Q: What does ML-HSE06 give for Ba$_7$SeS$_5$ (No. 63)?
A: The predicted VBM–CBM gap is 0.0 eV.

Q: What does ML-r2SCAN+rVV10 give for amorphous Si52Lu48 oxynitride with 40% N (remark: a learned potential made the glass)?
A: The mass density is 6.2 g/cc.

Q: What does ML-r2SCAN with HSE06's shift give for amorphous Ga$_{0.93}$Al$_{0.07}$O$_{0.543}$N$_{0.638}$ (remark: a learned potential made the glass; this method failed a lab check)?
A: The predicted Tauc optical gap is 2.7 eV.

Task: estimate the ML-r2SCAN+rVV10 on a learned potential's paths result for Se migration by the vacancy mechanism in Sc2SnSe5 (C2/m) (path: the easiest).
Answer: migration energy ΔE$_m$ 1.3 eV